Estimated by a model fitted to DFT

When substitutional F on the C site paired with substitutional N on the Si site in 4H-SiC (P6_3mc, no. 186) is calculated with ML-estimated HSE06, the binding energy E_b for p-type limit, E_F = E_v (positive means attraction) is 0.24 eV.

When Te on O's site next to interstitial vanadium (V, which isn't a vacancy) in α-quartz SiO2 (P3221) is calculated with ML-HSE06, the binding energy E_b for (Te_O–vanadium_i)′ from Te_O× + vanadium_i′ (positive means attraction) is 1.37 eV.

When a Cu interstitial paired with interstitial O in polar orthorhombic HfO2 (Pca2_1, no. 29) is calculated with ML-estimated HSE06, the binding energy E_b for (Cu_i–O_i)′ from Cu_i• + O_i′′ (positive means attraction) is 0.7 eV.

When substitutional Mn on the Al site paired with an O interstitial in wurtzite AlN (P6_3mc, no. 186) is calculated with surrogate HSE06, the binding energy E_b for neutral defects (positive means attraction) is 0.86 eV.